According to ML-RPBE, the (0001) surface of Hg3S4 [P63/m] has a RPBE-calculated hydrogen adsorption energy ΔE_H* of 0.30 eV.

According to ML-r²SCAN, the (11-23) surface of BeSi2S [R3m] has a surface energy per unit area of 1.08 J/m^2.

According to an ML model of a dielectric-dependent hybrid with spin–orbit coupling, the junction between β-(Al0.375Ga0.625)2O3 and β-(Sc0.25Y0.75)2O3, strained to β-Ga2O3 (001) (remark: this method failed a lab check) has a band offset VBM(β-Al0.75Ga1.25O3) − VBM(β-Sc0.5Y1.5O3) of -0.01 eV.

According to ML-r2SCAN+rVV10, melt-quenched amorphous Sn0.55Si0.33Ti0.06Zn0.06Ox (remark: a learned potential made the glass) has a ρ of 4.87 g/cm3.

At the ML-r2SCAN+rVV10 level, amorphous Zr36Cu36Al28 oxynitride with 13% N (remark: a learned potential made the glass) shows a modulus of elasticity of 122 GPa.

According to ML-r²SCAN, orthorhombic TiV33Ga3NiPd2 [#63] has an ω_p of 2.56 eV.

According to ML-r2SCAN with HSE06 band edges, an interstitial copper atom (Cu_i) in rhombohedral CdGa4As4S [#160] (in the growth that favours it most) (remark: further charges may be stable) has a formation energy with the Fermi level at midgap of 1.23 eV.

At the ML-r²SCAN level, orthorhombic CaMgInSn [#47] shows a predicted energy band gap of 0.00 eV.